Machine-learning estimates, not calculations

| compound | symmetry | case | theory | result |
|---|---|---|---|---|
| GeO2 | P3121 | interstitial Fe atoms in charge state 0, α-quartz | estimated HSE06 | hopping barrier for long-range diffusion 0.38 eV |
| HfO2 | Pca21 | diffusing W interstitials in the +1 charge state, polar orthorhombic | surrogate HSE06 | long-range migration barrier 2.64 eV |
| 3C-SiC | - | 0 state of W(i) | ML-predicted r2SCAN | migration barrier 2.21 eV |
| rhombohedral LaAlO3 | - | +2 state of interstitially diffusing Mn | estimated r2SCAN | migration barrier 1.49 eV |
| Cu | Fm-3m | F hopping via vacancies, fcc, on Cu's site, paired with a vacancy of Cu | ML-r2SCAN | activation energy for migration 0.81 eV |
| bulk 2H-WSe2 | - | Fe on interstitial sites carrying total charge +2 | ML-estimated HSE06 | activation energy for migration 0.98 eV |
| GaN | P63mc | W in interstitial configuration in the 0 charge state, wurtzite | ML-predicted r2SCAN | migration barrier 1.71 eV |
| BAs | - | 0 state of Si(i), zinc-blende | surrogate r2SCAN | migration energy 1.28 eV |
| Hf0.5Zr0.5O2 in hafnia's polar orthorhombic form, with Hf and Zr in alternate (001) planes | - | Ca on interstitial sites in charge state +2 | ML-predicted HSE06 | migration barrier 2.1 eV |
| AlAs | F-43m | diffusing La interstitials in the +3 charge state, zinc-blende | ML-predicted r2SCAN | activation energy for migration 1.49 eV |
| ZrO2 | P21/c | Ti_int(0), monoclinic | estimated r2SCAN | migration energy 2.51 eV |
| zinc-blende GaP | - | -1 state of interstitial Br atoms | estimated HSE06 | energy barrier for diffusion (excluding formation) 1.06 eV |
| rutile TiO2 | - | diffusing Mo interstitials [+6] | surrogate r2SCAN | migration barrier 1.27 eV |
| diamond-cubic C | - | diffusion of interstitial vanadium, q=+2 | surrogate HSE | migration barrier 2.16 eV |
| Al2O3 | - | Al-site Ta with an adjacent Al vacancy carrying total charge -1, θ-phase | ML-HSE06 | migration barrier 2.74 eV |
| ZrSiO4 | I41/amd | interstitial Fe carrying total charge +1, zircon-type | estimated r2SCAN | hopping barrier for long-range diffusion 0.42 eV |
| ZnO | P63mc | Ni interstitial in charge state 0, wurtzite | ML-estimated r2SCAN | migration enthalpy 0.7 eV |
| Rh | Fm-3m | palladium hopping via vacancies, fcc, on Rh's site, paired with a vacancy of Rh | ML-estimated r2SCAN | activation energy for migration 1.79 eV |
| InGaAs2 | P-4m2 | tungsten migration by the interstitial mechanism, ordered zinc-blende, charge +2 | ML-predicted HSE06 | migration enthalpy 1.04 eV |
| rock-salt TaC | - | Cd(C) diffusing via V(C) | ML-estimated r2SCAN | energy barrier for diffusion (excluding formation) 4.17 eV |
| SrTiO3 | I4/mcm | interstitial F atoms carrying total charge +1, tetragonal | ML-r2SCAN | long-range migration barrier 1.73 eV |
| NiSi | - | Lu_Si-V_Si pair, orthorhombic | surrogate r2SCAN | diffusion barrier 2.03 eV |
| ZnSe | - | substitutional Be on the Zn sublattice diffusing with a Zn vacancy [-2], zinc-blende | ML-predicted r2SCAN | activation energy for migration 1.46 eV |
| zinc-blende ZnTe | - | -2 state of Nb substituting Zn and migrating via a Zn vacancy | surrogate r2SCAN | migration barrier 1.52 eV |